strontium chromium barium oxide (Sr<sub>2</sub>CrBaO<sub>6</sub>) [P2<sub>1</sub>/c, monoclinic] by ML-r2SCAN+U and HSE06 => static dielectric constant 30.2
Ti4Cu3HgBr6F18 [I4/mmm] by ML-r²SCAN => static dielectric constant 12.7
FeZrO2N [Pnma] by ML-r²SCAN => static dielectric constant 35.6
LaAs3O9 [Cc] by ML-r²SCAN => static dielectric constant 8.2
barium calcium arsenide (BaCa<sub>2</sub>As<sub>2</sub>) [I-42d, tetragonal] by ML-r2SCAN and r2SCAN+rVV10 => static dielectric constant 15.5
barium strontium cobalt oxide (Ba<sub>3</sub>Sr<sub>6</sub>Co<sub>11</sub>O<sub>32</sub>) [Cmcm, orthorhombic] by ML-r2SCAN+U and HSE06 => static dielectric constant 16.9
calcium gallium nitride (Ca<sub>3</sub>GaN<sub>3</sub>) [P2<sub>1</sub>/c, monoclinic] by ML-r²SCAN => static dielectric constant 18.9
vanadium cobalt silicide (VCoSi) [F-43m, cubic] by ML-r²SCAN => static dielectric constant 39.4
CaGe(BO<sub>3</sub>)<sub>2</sub> [C2/m, monoclinic] by ML-r²SCAN => static dielectric constant 8.9
cesium protactinium oxide (CsPaO<sub>3</sub>) [P6<sub>3</sub>/mmc, hexagonal] by ML-r2SCAN and HSE06 => static dielectric constant 17.4
BaAlSi<sub>4</sub>O<sub>3</sub>P<sub>5</sub> [Cmc2<sub>1</sub>, orthorhombic] by ML-r²SCAN => static dielectric constant 10.9
AgIrS2 [R-3m] by ML-r2SCAN and r2SCAN+rVV10 => static dielectric constant 11.1
Rb<sub>2</sub>HgSiTeS<sub>3</sub> [Cm, monoclinic] by ML-r²SCAN => static dielectric constant 9.9
CdWNF<sub>5</sub> [P2<sub>1</sub>, monoclinic] by ML-HSE => static dielectric constant 6.7
manganese titanium technetium oxide (Mn<sub>4</sub>TiTc<sub>3</sub>O<sub>12</sub>) [R3c, rhombohedral] by ML-r2SCAN+U, with HSE06's ε∞ => static dielectric constant 26.0
calcium scandium oxide (CaSc<sub>2</sub>O<sub>4</sub>) [C2/m, monoclinic] by ML-r2SCAN and r2SCAN+rVV10 => static dielectric constant 16.9